Surrogate-model predictions for known or invented materials

At the ML-r²SCAN level, a-Co$_{13}$Fe$_{28}$Si$_{33}$Zr$_{26}$ (remark: a learned potential made the glass; the modulus is about 15% above a fully relaxed glass's) shows a Young modulus of 148 GPa.
At the ML-r2SCAN+rVV10 level, amorphous Y57Al37Zn6 oxide (remark: a learned potential made the glass) shows a Young modulus of 117 GPa.
According to ML-r2SCAN+rVV10, amorphous Si85B15 oxynitride with 48% N (remark: a learned potential made the glass) has a Young modulus of 142 GPa.
At the ML-r2SCAN+rVV10 level, non-crystalline Sn$_{0.86}$Zr$_{0.14}$O$_2$ (remark: a learned potential made the glass) shows a Young modulus of 130 GPa.
At the ML-r2SCAN+rVV10 level, amorphous In49Ge31Ag20 oxide (remark: a learned potential made the glass) shows a Young modulus of 86 GPa.
At the ML-r²SCAN level, amorphous Co76B13Ta11 (remark: a learned potential made the glass; the modulus is about 15% above a fully relaxed glass's) shows a Young modulus of 174 GPa.
At the ML-r2SCAN+rVV10 level, non-crystalline Al$_{0.81}$Ge$_{0.15}$Zr$_{0.04}$O$_{1.595}$ (remark: a learned potential made the glass) shows a Young modulus of 150 GPa.
According to ML-r2SCAN+rVV10, non-crystalline Hf$_{0.62}$Si$_{0.24}$La$_{0.14}$O$_{1.93}$ (remark: a learned potential made the glass) has a Young modulus of 113 GPa.
According to ML-r2SCAN+rVV10, non-crystalline In$_{0.94}$B$_{0.06}$O$_x$N$_y$ (N/(N+O) = 0.49) (remark: a learned potential made the glass) has a Young modulus of 101 GPa.
According to ML-r2SCAN+rVV10, non-crystalline Sb$_{32}$Si$_{68}$ (remark: a learned potential made the glass) has a Young modulus of 69 GPa.
According to ML-r2SCAN+rVV10, amorphous Ti46Hf30Zr24 oxide (remark: a learned potential made the glass) has a Young modulus of 135 GPa.
At the ML-r2SCAN+rVV10 level, non-crystalline Ge$_{0.74}$Ga$_{0.26}$O$_{1.87}$ (remark: a learned potential made the glass) shows a Young modulus of 53 GPa.
According to ML-r2SCAN+rVV10, non-crystalline Si$_{0.65}$Ti$_{0.35}$O$_2$ (remark: a learned potential made the glass) has a Young modulus of 65 GPa.
At the ML-r2SCAN+rVV10 level, non-crystalline Si$_{0.53}$B$_{0.24}$Ba$_{0.14}$Li$_{0.09}$O$_{1.605}$ (remark: a learned potential made the glass) shows a Young modulus of 48.9 GPa.
At the ML-r2SCAN+rVV10 level, non-crystalline Si$_{0.96}$Al$_{0.04}$O$_{1.98}$ (remark: a learned potential made the glass) shows a Young modulus of 69 GPa.
According to ML-r2SCAN+rVV10, non-crystalline Hf$_{0.41}$W$_{0.38}$La$_{0.21}$O$_{2.275}$ (remark: a learned potential made the glass) has a Young modulus of 71 GPa.
According to ML-r2SCAN+rVV10, amorphous La77H23 at 2.170 g/cm³ (remark: a learned potential made the glass) has a Young modulus of 37.8 GPa.
According to ML-r2SCAN+rVV10, non-crystalline Ge$_{10}$Sb$_{37}$Se$_{53}$ (remark: a learned potential made the glass) has a Young modulus of 20.4 GPa.
At the ML-r2SCAN+rVV10 level, non-crystalline Zn$_{0.54}$W$_{0.23}$Si$_{0.19}$Mg$_{0.04}$O$_{1.65}$ (remark: a learned potential made the glass) shows a Young modulus of 64 GPa.
At the ML-r2SCAN+rVV10 level, non-crystalline Al$_{0.59}$Sr$_{0.24}$B$_{0.17}$O$_{1.38}$ (remark: a learned potential made the glass) shows a Young modulus of 81 GPa.
At the ML-r²SCAN level, amorphous Si71Ti29 (remark: a learned potential made the glass; the modulus is about 15% above a fully relaxed glass's) shows a Young modulus of 130 GPa.
According to ML-r2SCAN+rVV10, non-crystalline C$_{66}$Hf$_{34}$ (ρ = 2.315 g/cm³) (remark: a learned potential made the glass) has a Young modulus of 208 GPa.
According to ML-r²SCAN, amorphous Ni34Co17P22Al27 (remark: a learned potential made the glass; the modulus is about 15% above a fully relaxed glass's) has a Young modulus of 148 GPa.
According to ML-r2SCAN+rVV10, non-crystalline B$_{0.92}$Si$_{0.08}$O$_{1.54}$ (remark: a learned potential made the glass) has a Young modulus of 32.7 GPa.
At the ML-r2SCAN+rVV10 level, non-crystalline Si$_{0.55}$P$_{0.28}$Ta$_{0.17}$O$_{2.225}$ (remark: a learned potential made the glass) shows a Young modulus of 64 GPa.
At the ML-r2SCAN+rVV10 level, non-crystalline Ge$_{19}$Se$_8$Si$_{10}$Ti$_{63}$ (remark: a learned potential made the glass) shows a Young modulus of 133 GPa.
According to ML-r2SCAN+rVV10, non-crystalline Si–N (90 at.% Si and 10 at.% N, ρ = 2.543 g/cm³) (remark: a learned potential made the glass) has a Young modulus of 132 GPa.
At the ML-r2SCAN+rVV10 level, non-crystalline Ge$_7$Se$_{12}$Te$_{81}$ (remark: a learned potential made the glass) shows a Young modulus of 18.5 GPa.
At the ML-r2SCAN+rVV10 level, amorphous In9Zr91 (remark: a learned potential made the glass) shows a Young modulus of 68 GPa.
At the ML-r2SCAN+rVV10 level, amorphous C47Si37N16 at 2.427 g/cm³ (remark: a learned potential made the glass) shows a Young modulus of 194 GPa.
According to ML-r2SCAN+rVV10, amorphous Sn47Zn29Ga24 oxide (remark: a learned potential made the glass) has a Young modulus of 120 GPa.
At the ML-r2SCAN+rVV10 level, non-crystalline Sb$_{32}$Se$_{22}$Ta$_{21}$Te$_{25}$ (remark: a learned potential made the glass) shows a Young modulus of 33.1 GPa.